compound  space group  method  d ln μ/d ln V of the magnetic moment μ
Fe2Cu4K2S5  No. 65  ML-r2SCAN  0.25